Surrogate-model predictions

With surrogate r²SCAN+rVV10, we obtain for Pm-3m YAg(111) on Fm-3m Co(111) an interfacial work of separation of 2.85 J/m2. Calculations on LaPd3(111) with a Pt(111) overlayer with surrogate r²SCAN+rVV10 yield an interfacial work of separation of 3.46 J/m2. With surrogate r²SCAN+rVV10, we obtain for P-6m2 MoP(10-11) on I41md NbP(001) an interfacial work of separation of 4.28 J/m2. Calculations on I4/mmm MoSi2(001) on Im-3m Mo(111) with surrogate r²SCAN+rVV10 yield an interfacial work of separation of 4.44 J/m2. Calculations on Fm-3m ThSe(100) on Pa-3 PtAs2(100) with surrogate r²SCAN+rVV10 (remark: this method failed a lab check: work of separation) yield an interfacial work of separation of 2.33 J/m2. Calculations on UO3(110) with a MgAl2O4(110) overlayer with surrogate r²SCAN+rVV10 yield an interfacial work of separation of 2.17 J/m2. With surrogate r²SCAN+rVV10, we obtain for Hf2Ge(101) with a TaNi3(010) overlayer an interfacial work of separation of 4.32 J/m2. Calculations on Au(111) on a Nb-terminated Nb2AlC(0001) substrate with surrogate r²SCAN+rVV10 (remark: this method has passed no lab check, and failed one on pairs that react) yield an interfacial work of separation of 4.16 J/m2. With surrogate r²SCAN+rVV10, we obtain for Pm-3n W(100) on P-4m2 InGaP2(001) [zincblende (100)] (remark: this method failed a lab check: work of separation) an interfacial work of separation of 3.41 J/m2. Calculations on LiC(011) with a Sb2S3(101) overlayer with surrogate r²SCAN+rVV10 yield an interfacial work of separation of 0.34 J/m2. Calculations on Ge(110) with a Ti3AlN(110) overlayer with surrogate r²SCAN+rVV10 (remark: this method failed a lab check: work of separation) yield an interfacial work of separation of 4.33 J/m2. With surrogate r²SCAN+rVV10, we obtain for Ti6Ge5(011) with a LaMg(110) overlayer an interfacial work of separation of 2.12 J/m2. Calculations on Cmcm LaRh(010) on Fd-3m Ge(100) with surrogate r²SCAN+rVV10 (remark: this method failed a lab check: work of separation) yield an interfacial work of separation of 3.08 J/m2. Calculations on PdAs2(100) with a Ta2Ni(110) overlayer with surrogate r²SCAN+rVV10 yield an interfacial work of separation of 3.89 J/m2. Calculations on BaAgP(10-10) with a PbTe(100) overlayer with surrogate r²SCAN+rVV10 yield an interfacial work of separation of 0.81 J/m2. Calculations on C2/m NbAs2(10-1) on Fm-3m KCl(100) with surrogate r²SCAN+rVV10 (remark: this method failed a lab check: work of separation) yield an interfacial work of separation of 0.26 J/m2.